Values estimated by a neural network for materials that may not exist (not first-principles results):

With ML-r2SCAN+rVV10, we obtain for Ag0.4Te0.37Se0.23 glass (remark: a learned potential made the glass) a density of 7.01 g/cm³.
Calculations on rhombohedral Mg3Zn2Cd3Se4S4 (space group R3, rhombohedral) with ML-HSEsol yield an electronic permittivity of 4.96.
Calculations on amorphous Zr79La21 oxide with ML-r2SCAN+rVV10 (remark: a learned potential made the glass) yield a formation energy of -3.71 eV/atom.
Calculations on hexagonal Sc2O2S(0001)/cubic ZrO2(111) with ML-r2SCAN+rVV10 (remark: this method failed a lab check) yield a work of separation of 2.11 J/m².